{"formula": "Sm11In24Ni21", "sg": "P31m", "xc": "ML-DFT-r2SCAN", "remark": "4f levels left out", "predicted band gap Eg [eV]": 0.0}
{"formula": "Hf3SbN(110) slab", "sg": "Pm-3m", "xc": "ML-DFT-r2SCAN", "surface energy σ [J/m²]": 1.1}